ML-r²SCAN on a learned potential's paths predicts that Sb diffusion via vacancies in Bi2SbTe (R-3m) (path: the easiest) has an activation barrier for hopping of 0.85 eV. ML-HSE06 on a learned potential's paths predicts that Pt diffusion via vacancies in Rb6PtGe2S8 (P-1) (ion charge: 1, path: the easiest) has an activation barrier for hopping of 1.51 eV. ML-r²SCAN on a learned potential's paths gives Li migration by the interstitial mechanism in CsLiMo3O10 (Pnma) (charge: 1, path: the easiest) an activation barrier for hopping of 0.52 eV. ML-r²SCAN+rVV10 on a learned potential's paths predicts that Ag migration by the vacancy mechanism in C14H14AgF5O3 (P2/c) (charge: 1, path: the easiest) has an activation barrier for hopping of 1.29 eV. ML-HSE06 on a learned potential's paths predicts that Se migration by the vacancy mechanism in MgSeO4 (Cmce) (charge: 1, path: the easiest) has an activation barrier for hopping of 1.72 eV. ML-r²SCAN on a learned potential's paths gives vanadium diffusion via vacancies in V3Ni4Ga2 (P-3m1) (path: the easiest) an activation barrier for hopping of 0.98 eV. ML-r²SCAN on a learned potential's paths predicts that Ni migration by the interstitial mechanism in Ni2CaGa (Fm-3m) (path: the easiest) has an activation barrier for hopping of 0.23 eV. ML-r²SCAN+rVV10 on a learned potential's paths predicts that Rb diffusion via vacancies in Rb2AuAs (Cmcm) (ion charge: 1, path: the easiest) has an activation barrier for hopping of 0.26 eV. ML-HSE06 on a learned potential's paths gives S diffusing interstitially in kesterite CuZn2InS4 (path: the easiest) an activation barrier for hopping of 0.51 eV. ML-r²SCAN on a learned potential's paths gives Ca diffusing interstitially in Ca5NbN5 (Pbcm) (ion charge: 2, path: the easiest) an activation barrier for hopping of 0.42 eV. ML-r²SCAN on a learned potential's paths gives Ga migration by the vacancy mechanism in GaAs2 (P21/c) (path: the easiest) an activation barrier for hopping of 1.49 eV. ML-r²SCAN on a learned potential's paths gives Ag diffusing interstitially in Y2In2AgRh2 (Pm-3m) (path: the easiest) an activation barrier for hopping of 0.25 eV. ML-r²SCAN+rVV10 on a learned potential's paths predicts that Pb diffusing interstitially in PbCuScS3 (Cm) (ion charge: 1, path: the easiest) has an activation barrier for hopping of 0.42 eV. ML-HSE06 on a learned potential's paths gives Zn migration by the vacancy mechanism in BeZnSe2 (P-4m2) (charge: 2, path: the easiest) an activation barrier for hopping of 1.08 eV. ML-r²SCAN on a learned potential's paths predicts that Ba migration by the interstitial mechanism in BaTe (P42/m) (charge: 2, path: the easiest) has an activation barrier for hopping of 0.40 eV. ML-r²SCAN on a learned potential's paths predicts that N migration by the vacancy mechanism in Ti2HgN (P-3m1) (path: the easiest) has an activation barrier for hopping of 2.95 eV. ML-r²SCAN on a learned potential's paths predicts that La diffusion via vacancies in bcc lanthanum metal (path: the easiest) has an activation barrier for hopping of 0.30 eV. ML-HSE06 on a learned potential's paths predicts that Gd diffusion via vacancies in SrGdSiN3 (Cmce) (ion charge: 1, path: the easiest) has an activation barrier for hopping of 2.65 eV. ML-HSE06 on a learned potential's paths predicts that Sr migration by the vacancy mechanism in Sr(VO)2(PO4)2 (Fdd2) (charge: 2, path: the easiest) has an activation barrier for hopping of 3.49 eV. ML-HSE06 on a learned potential's paths gives O migration by the interstitial mechanism in La3GaO6 (Ia-3) (charge: -2, path: the easiest) an activation barrier for hopping of 0.98 eV. ML-HSE06 on a learned potential's paths gives Se diffusing interstitially in magnesium selenide (F-43m) (path: the easiest) an activation barrier for hopping of 0.44 eV. ML-HSE06 on a learned potential's paths predicts that Te migration by the vacancy mechanism in ScSb3Te6 (R-3m) (charge: -2, path: the easiest) has an activation barrier for hopping of 1.30 eV. ML-HSE06 on a learned potential's paths gives Ca migration by the vacancy mechanism in Ca2Al2O5 (Ima2) (charge: 2, path: the easiest) an activation barrier for hopping of 1.69 eV. ML-HSE06 on a learned potential's paths predicts that S migration by the interstitial mechanism in CuHgPS4 (Pna21) (path: the easiest) has an activation barrier for hopping of 0.51 eV.